Calculated results with some random noise added

approximate HSE06 predicts that aluminum in place of one hafnium atom next to a V_O vacancy in HfO2 in Pca21 has a transition level above valence band (-1/-3) of 5.99 eV.